Estimated by a model fitted to DFT

R-3m GaGeTe(0001) on I-42d AgAlSe2(101) by estimated r2SCAN+rVV10 -> work of separation 0.22 J/m²
BaAg$_{5}$(11$\bar{2}$1) on Bi$_{2}$Ir$_{2}$O$_{7}$(100) by estimated r2SCAN+rVV10 -> work of separation 1.86 J/m²
NaH(100) on WO$_{3}$(001) by estimated r2SCAN+rVV10 -> work of separation 0.5 J/m²
Cu$_{2}$CdGeSe$_{4}$(001) on PtGeSe(010) by estimated r2SCAN+rVV10 -> work of separation 0.67 J/m²
Pd$_{4}$S(100) on ZnGeP$_{2}$(100) by estimated r2SCAN+rVV10 (remark: this method failed a lab check: work of separation) -> work of separation 2.96 J/m²
Pm-3m MgAu(110) on C2/m As2Te3(201) by estimated r2SCAN+rVV10 (remark: this method failed a lab check: work of separation) -> work of separation 0.76 J/m²
TbMg(100) on Cu$_{2}$ZnGeSe$_{4}$(001) by estimated r2SCAN+rVV10 (remark: this method failed a lab check: work of separation) -> work of separation 2.94 J/m²
MnPt(110) on Pt$_{5}$Se$_{4}$(001) by estimated r2SCAN+rVV10 -> work of separation 2.2 J/m²
Au(110) on Cu(100) by estimated r2SCAN+rVV10 -> work of separation 2.81 J/m²
tetragonal zirconia-structured ZrO$_{2}$(101)–CoAl(110) interface by estimated r2SCAN+rVV10 (remark: this method failed a lab check: a work of adhesion's change between two substrates) -> work of separation 1.3 J/m²
Nb$_{3}$Se$_{4}$(10$\bar{1}$0) on Sr$_{3}$SiO(100) by estimated r2SCAN+rVV10 (remark: this method failed a lab check: work of separation) -> work of separation 1.19 J/m²
Na(110) on Al2O3(100) (β-gallia structure) by estimated r2SCAN+rVV10 (remark: this method failed a lab check: a work of adhesion's change between two substrates) -> work of separation 0.42 J/m²
Nb$_{2}$Se(100) on PtSn(10$\bar{1}$0) by estimated r2SCAN+rVV10 -> work of separation 1.46 J/m²
Re(0001) on Pd$_{2}$Ge(11$\bar{2}$1) by estimated r2SCAN+rVV10 -> work of separation 3.93 J/m²
Co$_{2}$MnSi(110) on V$_{3}$B$_{2}$(100) by estimated r2SCAN+rVV10 -> work of separation 4.69 J/m²
VRh$_{3}$(100) on TlBr(110) by estimated r2SCAN+rVV10 (remark: this method failed a lab check: work of separation) -> work of separation 1.46 J/m²
SrF$_{2}$(110) on InVO$_{4}$(001) by estimated r2SCAN+rVV10 -> work of separation 1.3 J/m²
TiH$_{2}$(101) on BiOBr(001) by estimated r2SCAN+rVV10 (remark: this method failed a lab check: work of separation) -> work of separation 0.35 J/m²
cubic CdSe(100) on RuSe$_{2}$(100) by estimated r2SCAN+rVV10 -> work of separation 0.95 J/m²
Ru(10$\bar{1}$0) on NbBO$_{4}$(100) by estimated r2SCAN+rVV10 (remark: this method failed a lab check: work of separation) -> work of separation 1.54 J/m²
TaN(10$\bar{1}$0) (P$\bar{6}$2m) on FeRh(100) by estimated r2SCAN+rVV10 -> work of separation 4.84 J/m²
HfB$_{2}$(0001) on MgI$_{2}$(0001) by estimated r2SCAN+rVV10 (remark: this method failed a lab check: work of separation) -> work of separation 0.45 J/m²
P42/mnm CrO2(100) on I41/amd YSi2(001) by estimated r2SCAN+rVV10 -> work of separation 2.06 J/m²
Pm-3m BaMoO3(110) on Pnma CsPbBr3(010) by estimated r2SCAN+rVV10 (remark: this method failed a lab check: work of separation) -> work of separation 0.77 J/m²